Approximate values from a learned model (not simulated directly)

With ML-r2SCAN, quasi-harmonic to first order, we obtain for calcium pyrophosphate (P2$_1$/c, no. 14) a r2SCAN-calculated average linear thermal expansivity at T = 300 K of 9.8 ×10⁻⁶ K⁻¹.

With ML-r2SCAN, quasi-harmonic to first order, we obtain for Zn5Sn3VN9 (P-1) a r2SCAN-calculated average linear thermal expansivity at T = 300 K of 4.9 ×10⁻⁶ K⁻¹.

With ML-r2SCAN, quasi-harmonic to first order, we obtain for InBeScO$_4$ (Fd$\bar{3}$m, no. 227) a r2SCAN-calculated average linear thermal expansivity at T = 300 K of 6.3 ×10⁻⁶ K⁻¹.

Calculations on CoYNa (P3m1, no. 156) with ML-r2SCAN, quasi-harmonic to first order yield a r2SCAN-calculated average linear thermal expansivity at T = 300 K of 22.1 ×10⁻⁶ K⁻¹.

Calculations on In$_3$B$_4$As$_5$P$_2$ (P2/c, no. 13) with ML-r2SCAN, quasi-harmonic to first order yield a r2SCAN-calculated average linear thermal expansivity at T = 300 K of 5.5 ×10⁻⁶ K⁻¹.

With ML-r2SCAN, quasi-harmonic to first order, we obtain for Sc3ZrN (P21/m) a r2SCAN-calculated average linear thermal expansivity at T = 300 K of 8.2 ×10⁻⁶ K⁻¹.

With ML-r2SCAN, quasi-harmonic to first order, we obtain for CaHfO2 (P63/mmc) a r2SCAN-calculated average linear thermal expansivity at T = 300 K of 8.4 ×10⁻⁶ K⁻¹.

Calculations on Li3AlAs2 (R3) with ML-r2SCAN yield a mean linear CTE at 300 K of 19.9 ×10⁻⁶ K⁻¹.

With ML-r2SCAN, we obtain for Pu$_2$Tl$_3$LiS$_6$ (C2/m, no. 12) a mean linear CTE at 300 K of 20.1 ×10⁻⁶ K⁻¹.

With ML-r2SCAN, quasi-harmonic to first order, we obtain for Sn$_3$Sr$_9$N$_2$ (P$\bar{3}$m1, no. 164) a r2SCAN-calculated average linear thermal expansivity at T = 300 K of 15.2 ×10⁻⁶ K⁻¹.

With ML-r2SCAN, quasi-harmonic to first order, we obtain for GaIn2Sb3 (Cc) a r2SCAN-calculated average linear thermal expansivity at T = 300 K of 6.4 ×10⁻⁶ K⁻¹.

Calculations on RuPd3Be16Al4 (P3m1) with ML-r2SCAN, quasi-harmonic to first order yield a r2SCAN-calculated average linear thermal expansivity at T = 300 K of 9.8 ×10⁻⁶ K⁻¹.

With ML-r2SCAN, quasi-harmonic to first order, we obtain for GeC (P63mc) a r2SCAN-calculated average linear thermal expansivity at T = 300 K of 3.2 ×10⁻⁶ K⁻¹.

With ML-r2SCAN, we obtain for ordered SrHgSe$_{0.125}$S$_{1.875}$ (P1, no. 1) a mean linear CTE at 300 K of 13.7 ×10⁻⁶ K⁻¹.

Calculations on PdSb (P63/mmc) with ML-r2SCAN, quasi-harmonic to first order yield a r2SCAN-calculated average linear thermal expansivity at T = 300 K of 13.0 ×10⁻⁶ K⁻¹.

With ML-r2SCAN, we obtain for GaInO3 (Pnma) a mean linear CTE at 300 K of 8.0 ×10⁻⁶ K⁻¹.